ML estimates for real and hypothetical materials:

formula	symmetry	theory	remark	result
R-3m Bi2Te2S(0001) on R-3m PdCoO2(01-15), fit 3	-	ML-r2SCAN+rVV10	this method failed a lab check	W_sep 1.17 J/m2
a-B72H15Si13 (density 1.685 g/cm³)	-	ML-r2SCAN+rVV10	a learned potential made the glass	formation energy per atom (E_form) 0.24 eV/atom
a-Al2O3-SiO2-Nb2O5 (molar ratio 44.7:37.4:17.9)	-	ML-r2SCAN+rVV10	a learned potential made the glass	formation energy per atom (E_form) -3.05 eV/atom
Ag12SI3O4F7	P-43m, cubic	ML-r2SCAN	-	ion-clamped dielectric constant 5.13